Machine-learning estimates, not calculations

Q: What does estimated r2SCAN+rVV10 give for the tetragonal Ca4As2O (101)/tetragonal Ba2ZnN2 (101) interface?
A: The work of separation is 1 J/m2.